Estimates from a network trained on simulations (not first-principles results):

P-3m1 Ta2C(0001) on Pnma CuSbS2(001)
functional: ML-r²SCAN+rVV10 with HSE06 band edges
remark: this method failed a lab check
Schottky barrier to the conduction band: 0.71 eV

cubic Fe(110) on a rhombohedral KNdS$_2$(10$\bar{1}$4) substrate
functional: ML-r²SCAN+rVV10 with HSE06 band edges
remark: this method failed a lab check; 4f levels left out
Schottky barrier to the conduction band: 0.49 eV

P-62m Pd2Si(10-10) on Pmc21 InGaN2(010) [wurtzite (10-10)]
functional: ML-r²SCAN+rVV10 with HSE06 band edges
remark: this method failed a lab check
Schottky barrier to the conduction band: 0.07 eV

Pmmn TaNi3(010) on P-3m1 SnS2(0001)
functional: ML-r²SCAN+rVV10 with HSE06 band edges
remark: this method failed a lab check
Schottky barrier to the conduction band: 0.59 eV